Q: What does ML-r²SCAN+rVV10 give for the CuCl(OH) homobilayer (remark: this method failed a lab check)?
A: The W_sep is 0.449 J/m^2.

Q: What does ML-r²SCAN+rVV10 give for the Ti2PSe2 homobilayer (remark: this method failed a lab check)?
A: The W_sep is 0.374 J/m^2.

Q: What does ML-r²SCAN+rVV10 give for the TaNi2Te3 homobilayer (remark: this method failed a lab check)?
A: The W_sep is 0.354 J/m^2.

Task: estimate the ML-r²SCAN+rVV10 result for the Pd5AlI2 homobilayer (remark: this method failed a lab check).
Answer: W_sep 0.385 J/m^2

Task: estimate the ML-r²SCAN+rVV10 result for the AcAgP2Se6 homobilayer (remark: this method failed a lab check).
Answer: W_sep 0.264 J/m^2

Q: What does ML-r²SCAN+rVV10 give for the Bi3P4 homobilayer (remark: this method failed a lab check)?
A: The W_sep is 0.370 J/m^2.

Task: estimate the ML-r²SCAN+rVV10 result for the Sb2SeS2 homobilayer (remark: this method failed a lab check).
Answer: W_sep 0.287 J/m^2

Q: What does ML-r²SCAN+rVV10 give for the TiTeSe4 homobilayer (remark: this method failed a lab check)?
A: The W_sep is 0.293 J/m^2.

Q: What does ML-r²SCAN+rVV10 give for the Sr2CoO2Br2 homobilayer (remark: this method failed a lab check)?
A: The W_sep is 0.334 J/m^2.

Task: estimate the ML-r²SCAN+rVV10 result for the NbS2Te2 homobilayer (remark: this method failed a lab check).
Answer: W_sep 0.307 J/m^2

Q: What does ML-r²SCAN+rVV10 give for bilayer ScCl3 (remark: this method failed a lab check)?
A: The W_sep is 0.162 J/m^2.

Q: What does ML-r²SCAN+rVV10 give for the MgBr2 homobilayer (remark: this method failed a lab check)?
A: The W_sep is 0.175 J/m^2.

Task: estimate the ML-r²SCAN+rVV10 result for the AgInP2Se6 homobilayer (remark: this method failed a lab check).
Answer: W_sep 0.266 J/m^2

Q: What does ML-r²SCAN+rVV10 give for bilayer CGeSe (remark: this method failed a lab check)?
A: The W_sep is 0.316 J/m^2.

Q: What does ML-r²SCAN+rVV10 give for the HfNBr homobilayer (remark: this method failed a lab check)?
A: The W_sep is 0.254 J/m^2.

Task: estimate the ML-r²SCAN+rVV10 result for bilayer Ta2S3 (remark: this method failed a lab check).
Answer: W_sep 0.368 J/m^2

Q: What does ML-r²SCAN+rVV10 give for bilayer MoO3 (remark: this method failed a lab check)?
A: The W_sep is 0.381 J/m^2.

Q: What does ML-r²SCAN+rVV10 give for bilayer VI2 (remark: this method failed a lab check)?
A: The W_sep is 0.206 J/m^2.

Q: What does ML-r²SCAN+rVV10 give for the MnCl(OH)2 homobilayer (remark: this method failed a lab check)?
A: The W_sep is 0.524 J/m^2.

Task: estimate the ML-r²SCAN+rVV10 result for bilayer VOsS4 (remark: this method failed a lab check).
Answer: W_sep 0.372 J/m^2

Q: What does ML-r²SCAN+rVV10 give for the CaBr2 homobilayer (remark: this method failed a lab check)?
A: The W_sep is 0.173 J/m^2.

Q: What does ML-r²SCAN+rVV10 give for the TaNi2Se3 homobilayer (remark: this method failed a lab check)?
A: The W_sep is 0.343 J/m^2.

Q: What does ML-r²SCAN+rVV10 give for the Al2Se5 homobilayer (remark: this method failed a lab check)?
A: The W_sep is 0.269 J/m^2.

Q: What does ML-r²SCAN+rVV10 give for bilayer ZrCrTe5 (remark: this method failed a lab check)?
A: The W_sep is 0.373 J/m^2.

Task: estimate the ML-r²SCAN+rVV10 result for the NbRhS4 homobilayer (remark: this method failed a lab check).
Answer: W_sep 0.343 J/m^2

Task: estimate the ML-r²SCAN+rVV10 result for the NiCuP2Se6 homobilayer (remark: this method failed a lab check).
Answer: W_sep 0.285 J/m^2

Task: estimate the ML-r²SCAN+rVV10 result for the SnTe homobilayer (remark: this method failed a lab check).
Answer: W_sep 0.387 J/m^2

Q: What does ML-r²SCAN+rVV10 give for the Pd2SbSe2 homobilayer (remark: this method failed a lab check)?
A: The W_sep is 0.573 J/m^2.

Q: What does ML-r²SCAN+rVV10 give for the Nb3SiTe6 homobilayer (remark: this method failed a lab check)?
A: The W_sep is 0.360 J/m^2.

Task: estimate the ML-r²SCAN+rVV10 result for the Sn2Ga2S5 homobilayer (remark: this method failed a lab check).
Answer: W_sep 0.331 J/m^2